Estimates for ideal, clean interfaces

1. Pnma TlAgTe(001) on Fd$\bar{3}$m carbon(111): ML-predicted r2SCAN+rVV10 work per unit area to separate the interface into two free surfaces 1.53 J m⁻²